- Ni on 6H-SiC(000-1): ML-r2SCAN with HSE06 band edges (remark: this method failed a lab check) φ_Bn 1.13 eV
- barium nickel cerium oxide (BaNiCe2O6) (space group P2_1/m): ML-hybrid DFT (HSE06) predicted energy gap 3.08 eV
- amorphous La31Nb25Hf24Na20 oxide: ML-r2SCAN+rVV10 (remark: a learned potential made the glass) formation energy E_f -3.33 eV/atom
- VO(SO4) (space group C2), evaluated at temperature T = 300 K: ML-r2SCAN+U lattice thermal conductivity κ_l in the absence of isotopic disorder 5.0 W/(m·K)
- thallium selenide (TlSe) (space group I4/mcm), (110) surface, from the bulk band edges: ML-r2SCAN+rVV10 ionization energy 4.36 eV
- As(0001) [R-3m] on top of IrO2(101) [P4_2/mnm]: ML-r2SCAN+rVV10 (remark: this method failed a lab check) separation work 1.37 J/m^2
- Fr3Ca2H7 (space group I4/mmm): ML-DFT (r2SCAN) electron band mass 0.59 m_e
- a-As8Te12Se80: ML-r2SCAN+rVV10 (remark: a learned potential made the glass) Young's modulus 13.2 GPa
- Si3S4 (space group Cmmm): ML-DFT-PBEsol resistivity ρ at 300 K 25.7 μΩ·cm
- praseodymium titanium oxide (Pr2Ti2O7) (space group Fd-3m): ML-DFT (r2SCAN) formation energy per atom -3.55 eV/atom
- amorphous 35.1Ga2O3·50ZnO·14.9GeO2: ML-r2SCAN+rVV10 (remark: a learned potential made the glass) formation energy E_f -1.83 eV/atom
- lanthanum yttrium chromium oxide (LaYCrO6) (space group P4/nmm), (110) surface, from the bulk band edges: ML-DFT (r2SCAN) ionization energy 6.62 eV
- monolayer WSi2N4 in contact with TiN(110): ML-r2SCAN+rVV10 with HSE06 band edges (remark: this method failed a lab check) φ_Bn 0.11 eV
- Ir (space group Fm-3m), dilute Cr dopant: ML-DFT (r2SCAN) enthalpy of solution from the pure element -0.88 eV
- a-Si0.65Y0.27Al0.08O1.373N0.301: ML-r2SCAN+rVV10 (remark: a learned potential made the glass) formation energy E_f -2.86 eV/atom
- CaZn2P2 (space group P-3m1): ML-r2SCAN+rVV10 isotopically pure average lattice thermal conductivity at room temperature (r2SCAN, BTE) 7.9 W/(m·K)